Neural-network predictions for real and hypothetical materials

ML-r2SCAN+rVV10 run on orthorhombic CsDyTe3Zn (Cmcm), at 300 K finished: median phonon group velocity (heat-carrying modes) = 1.33 km s⁻¹
ML-r2SCAN run on tetragonal AsRbZn (P4/nmm), at 300 K finished: median phonon group velocity (heat-carrying modes) = 1.78 km s⁻¹
ML-r2SCAN+rVV10 run on tetragonal K2Li2Se4Ti (P4_2/mcm), at 300 K finished: median phonon group velocity (heat-carrying modes) = 1.70 km s⁻¹
ML-r2SCAN run on trigonal BaBiNbO6 (P-31c), at 300 K finished: median phonon group velocity (heat-carrying modes) = 2.08 km s⁻¹
ML-r2SCAN+rVV10 run on tetragonal ClOSc (P4/nmm), at 300 K finished: median phonon group velocity (heat-carrying modes) = 3.69 km s⁻¹
ML-r2SCAN+U run on orthorhombic CoCuO6Pt2 (Cmmm), at 300 K finished: median phonon group velocity (heat-carrying modes) = 3.13 km s⁻¹
ML-r2SCAN run on NiPt3(SO4)6 (R3), at 300 K finished: median phonon group velocity (heat-carrying modes) = 2.37 km s⁻¹
ML-r2SCAN+rVV10 run on Ca4SbNTe (Cmcm), at 300 K finished: median phonon group velocity (heat-carrying modes) = 2.62 km s⁻¹